ML estimates (not first-principles results).

Within ML-r2SCAN meta-GGA, PtIrZn4 (space group C2/m) is found to have a lowest plasma frequency ω_p of 4.9 eV.